Calculated results with some random noise added

crystal; space group; system; theory; remark; ΔE_m ([0 0 1] direction) [eV]
hafnia; Pca21, no. 29; diffusion of interstitial Zr, polar orthorhombic, charge state +4; approximate HSE; r2SCAN's barrier changed by +0.48 eV from the smaller supercell to the larger, so it may not be converged in the cell's size; 2.64